Estimates, from a fitted model

# ML-estimated formation energy [eV/at.]; ML-estimated volume per atom V₀ [Å³]; ML-estimated highest optical phonon frequency [cm⁻¹]; ML-estimated indentation hardness [GPa]
SiAs3 -0.07 20.5 396 3.16
NF3 (nitrogen trifluoride) -0.56 15.70 1528 0.56
Sr3N2 (strontium nitride) -0.70 22.8 426 3.45
SnSb2 -0.07 29.0 140 1.31
CBr3 0.00 28.8 925 0.74
Cl7CsGa2 -1.6 30.5 427 0.86
CdTaTl3O8 -1.5 13.45 725 4.78
BeSeO4 (beryllium selenate) -1.5 12.44 983 4.21
Mg4Nb3 0.03 19.72 326 2.79
Mn3B6Pd20 -0.32 12.98 492 5.2
Cd3Sn4Rh3 -0.37 19.61 224 4.36
Dy2Ga -0.56 25.7 177 2.74
Rb3Fe2Cl9 (R-3c) -1.6 26.4 330 1.10
KF7 -0.9 15.30 796 0.62
SbN2 0.51 13.87 1056 5.9
CeOs2 (Fd-3m, no. 227) -0.26 18.58 262 6.3
Sr0.1TePb0.9 -0.48 33.6 52.2 0.484
Ga8Co3Se15 -0.67 23.5 277 3.43
K5Mg2F9 -3.4 15.49 439 1.07
LuBr3 (lutetium bromide) -2.1 33.2 209 0.72
Ag2Te2O7 -0.8 13.31 737 3.35
GaH3 (gallane) 0.17 13.24 2539 1.77
TiCo2Pd (Fm-3m, no. 225) -0.35 12.87 255 4.40